{"formula": "O₂₁Se₈", "sg": "P1̄", "xc": "ML-r2SCAN+U", "mh* (DOS) [m_0]": 7.7}
{"formula": "AgO₈SbV₂", "sg": "R3̄", "xc": "ML-r²SCAN", "effective mass of electrons along the crystallographic c axis [m_0]": 7.7}